According to ML-HSE06 hybrid DFT, monoclinic Au1 Fr1 Se1 Te2 (Pm, #6) has a predicted band gap of 1.03 eV.

At the ML-r2SCAN meta-GGA level, rhombohedral As1 Hf1 La1 O6 (R3, #146) shows a static dielectric constant of 14.8.